Machine-learning estimates, not calculations

- InP [F-43m], C migration by the vacancy mechanism, zinc-blende, on P's site, paired with a vacancy of P, charge -2: surrogate HSE06 migration barrier 2.22 eV
- cubic BAs, Mg_B-Ti_B complex: ML-predicted HSE06 complex binding energy (Mg_B⁻ + Ti_B⁺ -> (Mg_B-Ti_B)⁰, energy released on pairing) 0.49 eV